Machine-learning estimates, not calculations

{"formula": "Cmcm HfSi2(010)/Pm-3n Nb3Au(100)", "xc": "ML-predicted r²SCAN+rVV10", "work of interfacial separation [J/m^2]": 4.79}
{"formula": "Zr(0001)/Ga-terminated Ti2GaC(0001) interface", "xc": "ML-predicted r²SCAN+rVV10", "remark": "this method has passed no lab check, and failed one on pairs that react", "work of separation (WoS) [J/m^2]": 3.68}
{"formula": "Fm-3m Co2MnSn(110) on Imma NiFe2O4(100) [spinel (110)]", "xc": "ML-predicted r²SCAN+rVV10", "remark": "this method failed a lab check: work of separation", "work of interfacial separation [J/m^2]": 2.22}
{"formula": "Fm-3m Al(100)/Pnma NiGe(101)", "xc": "ML-predicted r²SCAN+rVV10", "work of interfacial separation [J/m^2]": 2.75}